However they are worded, all statements below give machine-learned estimates of the named method's results, not calculations or measurements. Some random noise has been added.

Using ML-predicted r2SCAN, we find that the relaxed interfacial work of separation for an interface holding B at a coverage of 1/2 ML between Au(001) and scheelite-type LiYF4(112) (remark: not checked against measurements) is about 0.3 J/m2.
The ML-predicted r2SCAN+rVV10 relaxed work of adhesion for V(110) in contact with lithium niobate-type LiTaO3(10-10) across an interface containing an amount of B equivalent to 0.77 ML (remark: this method failed a lab check: a work of adhesion's change between two substrates) is 1.40 J/m².
When the interface between V(110) and rutile-type TiO2(100) containing 8.6 atoms of Al per square nanometre (remark: not checked against measurements) is treated with ML-predicted r2SCAN, the relaxed adhesion energy (work per area to split the interface, minimized over which surface keeps the impurity) is 1.6 J/m².
We report the ML-predicted r2SCAN work of separation (relaxed, with the impurity staying on whichever surface gives the lower energy) for Co(0001) on Al-ended γ-LiAlO2-type LiAlO2(101) with Zr at 13.2 atoms per nm² where the two meet (remark: not checked against measurements) as 2.3 J/m².
